Estimated by a model fitted to DFT

{"formula": "monoclinic ZrO2", "case": "nearest-neighbour configuration of interstitial Cu and substitutional Na on the Zr site", "xc": "estimated HSE06", "binding energy (positive if they attract) (Na_Zr(-2) + Cu_i(+2) → Na_Zr–Cu_i(0)) [eV]": 2.01}
{"formula": "4H-SiC", "sg": "P63mc", "case": "vanadium (V, which isn't a vacancy) on Si's site next to interstitial Mn", "xc": "ML-hybrid DFT (HSE06)", "binding energy (positive if they attract) (vanadium_Si(-1) + Mn_i(0) → vanadium_Si–Mn_i(-1)) [eV]": 1.11}
{"formula": "α-Al2O3", "case": "Li_Al-Re_Al pair", "xc": "ML-predicted HSE06", "binding energy (positive if they attract) (Li_Al(-1) + Re_Al(+3) → Li_Al–Re_Al(+2)) [eV]": 2.77}
{"formula": "wurtzite GaN", "case": "In replacing a Ga atom next to a Zr atom occupying a Ga site", "xc": "ML-predicted HSE06", "reaction energy gain for In_Ga(0) + Zr_Ga(+1) → In_Ga–Zr_Ga(+1) [eV]": 0.02}